compound & method & remark & electron barrier height [eV] \\
\hline
amorphous Ta0.7Cu0.3O2.05 on GaN & ML-r2SCAN with hybrid band edges & a learned potential made the glass; this method failed a lab check & 1.24 \\
a-Be$_{0.7}$Ho$_{0.3}$O$_{1.15}$ deposited on GaN & ML-r2SCAN with hybrid band edges & a learned potential made the glass; this method failed a lab check; 4f levels left out & 2.24 \\
a-Si$_{0.9}$P$_{0.1}$O$_{1.76}$N$_{0.2}$ deposited on Si & ML-r2SCAN with hybrid band edges & a learned potential made the glass; this method failed a lab check & 2.97 \\
a-Be$_{0.8}$Ti$_{0.2}$O$_{1.45}$Ta$_{0.36}$ deposited on Ge & ML-r2SCAN with hybrid band edges & a learned potential made the glass; this method failed a lab check & 1.94 \\
a-ErTaO$_4$ deposited on 4H-SiC & ML-r2SCAN with hybrid band edges & a learned potential made the glass; this method failed a lab check; 4f levels left out & 0.31 \\
a-Mg$_{0.7}$Ta$_{0.3}$O$_{1.45}$ deposited on SiGe$_3$ & ML-r2SCAN with hybrid band edges & a learned potential made the glass; this method failed a lab check & 2.29 \\
a-Al$_{0.9}$Ta$_{0.1}$O$_{1.6}$ deposited on single-layer MoSe$_2$ & ML-r2SCAN with hybrid band edges & a learned potential made the glass; this method failed a lab check & 1.78 \\
a-AlTaO$_4$ deposited on InGaAs$_2$ & ML-r2SCAN with hybrid band edges & a learned potential made the glass; this method failed a lab check & 2.54 \\
amorphous Pr2Si2O7 on 4H-SiC & ML-r2SCAN with hybrid band edges & a learned potential made the glass; this method failed a lab check; 4f levels left out & 1.63 \\
a-Pr$_{0.7}$Sc$_{0.3}$O$_{1.5}$ deposited on 4H-SiC & ML-r2SCAN with hybrid band edges & a learned potential made the glass; this method failed a lab check; 4f levels left out & 0.07 \\
a-AlO$_{1.29}$N$_{0.14}$ deposited on Si & ML-r2SCAN with hybrid band edges & a learned potential made the glass; this method failed a lab check & 1.41 \\
amorphous Ga0.6Hf0.4O1.7 on Ge7Sn & ML-r2SCAN with hybrid band edges & a learned potential made the glass; this method failed a lab check & 1.85 \\
a-Nb$_{0.8}$Be$_{0.2}$O$_{2.2}$ deposited on GaN & ML-r2SCAN with hybrid band edges & a learned potential made the glass; this method failed a lab check & 0.83 \\
a-Sn$_{0.9}$Hf$_{0.1}$O$_{1.22}$N$_{0.52}$ deposited on Si & ML-r2SCAN with hybrid band edges, after melting in r2SCAN & this method failed a lab check & -0.64 \\
a-AlO$_{1.29}$N$_{0.14}$ deposited on single-layer MoTe$_2$ & ML-r2SCAN with hybrid band edges & a learned potential made the glass; this method failed a lab check & 1.39 \\
a-Al$_{0.8}$Ta$_{0.2}$O$_{1.7}$ deposited on SiGe$_3$ & ML-r2SCAN with hybrid band edges & a learned potential made the glass; this method failed a lab check & 2.20 \\
amorphous Ge0.6Ga0.4O1.8 on GaN & ML-r2SCAN with hybrid band edges & a learned potential made the glass; this method failed a lab check & 0.82 \\
a-Mg$_{0.6}$Zr$_{0.4}$O$_{1.4}$ deposited on Ga$_2$AsP & ML-r2SCAN with hybrid band edges & a learned potential made the glass; this method failed a lab check & 1.49 \\
a-Ta$_{0.8}$N$_{0.2}$O$_{2.3}$ deposited on GaN & ML-r2SCAN with hybrid band edges & a learned potential made the glass; this method failed a lab check & 1.14 \\
a-Pr$_{0.7}$Ba$_{0.3}$O$_{0.82}$N$_{0.35}$ deposited on GaN & ML-r2SCAN with hybrid band edges & a learned potential made the glass; this method failed a lab check; 4f levels left out & 0.22 \\
a-NbO$_{2.14}$N$_{0.24}$ deposited on GaN & ML-r2SCAN with hybrid band edges & a learned potential made the glass; this method failed a lab check & 0.56 \\
amorphous Lu0.6Si0.4O1.7 on monolayer WS2 & ML-r2SCAN with hybrid band edges & a learned potential made the glass; this method failed a lab check & 2.52 \\
a-P$_{0.8}$Ba$_{0.2}$O$_{2.2}$ deposited on single-layer WS$_2$ & ML-r2SCAN with hybrid band edges & a learned potential made the glass; this method failed a lab check & 2.82 \\
a-Ca$_{0.7}$Hf$_{0.3}$O$_{1.3}$ deposited on InGaAs$_2$ & ML-r2SCAN with hybrid band edges & a learned potential made the glass; this method failed a lab check & 2.61 \\